According to ML-r2SCAN, Nb2TiCaBa4O12 (R3m) has a modulus of rigidity (G) of 69 GPa. At the ML-r2SCAN+rVV10 level, Bi5Au2Ca5 (C2/m) shows an intraband plasma frequency of 2.63 eV. At the ML-r2SCAN level, the (0 0 1) face of Fe3SiGe2 (I4/mmm) shows a work function of 4.80 eV. According to ML-HSE06 + SOC, the ZnTe0.125Se0.875/GaP0.4375As0.5625 heterojunction, coherently strained to (110)-oriented Ge (remark: this method failed a lab check) has a valence-band edge of the first layer above that of the second layer of -0.54 eV. According to ML-r2SCAN+rVV10, monoclinic NiPS3(001) on top of cubic RbCl(100) (remark: this method failed a lab check) has an interfacial work of separation of 0.22 J/m2. According to ML-HSE06, the (2 0 1) face of Hf3N4 (C2/m) (from the bulk band edges) has an ionization energy of 5.97 eV. According to ML-r2SCAN, Nb3Ir on Ga2AsP(001) has a specific interface energy γi of 0.78 J/m2. At the ML-r2SCAN level, V2Cd2O7 (I-42m) shows a modulus of rigidity (G) of 29.3 GPa. At the ML-r2SCAN+D3 level, a-Te-Sb-As (16 at.% Sb and 8 at.% As, balance Te) (remark: a learned potential made the glass) shows a formation energy per atom (ΔEf) of 0.07 eV atom⁻¹. At the ML-r2SCAN level, Cs3GdV2O8 (P-3m1) (at 300 K) shows a κL (isotopically pure) of 0.94 W/mK. According to ML-r2SCAN, the (2 1 0) face of SnZrSrBaO6 (F-43m) has an ionization energy of 4.99 eV. At the ML-r2SCAN with HSE06 band edges level, Ge(111) with a GdB6 overlayer (remark: this method failed a lab check; 4f levels left out) shows a φBn of 0.45 eV.